Properties predicted by machine learning (not calculations):

Crystal  Space group  Case  Functional  Remark  Result
LaTa4SiN3  Cmcm  (010) surface  ML-r2SCAN  -  adsorption energy E_ads of F at the r2SCAN level -2.71 eV
monoclinic SrV2O6  P2_1/c, No. 14  (10-1) facet, from the bulk band edges  ML-HSE06  -  valence band maximum below the vacuum level 8.05 eV
orthorhombic NaLi2B3C3  Pnma, No. 62  -  ML-r2SCAN+rVV10  -  bulk modulus 145 GPa
amorphous Ti50Ge42Ga8 oxide  -  -  ML-r2SCAN+rVV10  a learned potential made the glass  formation energy per atom -2.52 eV atom⁻¹
Ca2ZnO3  P-3m1  -  ML-r2SCAN  -  high-frequency dielectric constant ε∞ 3.94
Li2TaNbO6  R3  Mn on Ta's site  ML-DD-RSH-CAM  further charges may be stable  ε(+/0) − Ev 1.25 eV
orthorhombic Tl6In2Re3C  Amm2, No. 38  -  ML-r2SCAN  -  estimated bandgap energy 0.00 eV
tetragonal Mn3Pd6Pb  P4/mmm, No. 123  (001) facet  ML-RPBE  -  Ead of H using RPBE -0.08 eV
interface between TaIr and ZnTe(110)  -  -  ML-r2SCAN with HSE06 band edges  this method failed a lab check  Schottky barrier height for electrons 0.97 eV
amorphous Ga9Ge48Te34Se9 (at.%)  -  -  ML-r2SCAN+rVV10  a learned potential made the glass  gravimetric density 5.34 g/cm^3
triclinic BaSrV2N2O4  P-1, No. 2  -  ML-r2SCAN  -  hole effective mass mp* 3.18 mₑ
Rb3TaO4  P1  -  ML-r2SCAN+rVV10  -  hole effective mass mp* 12.5 mₑ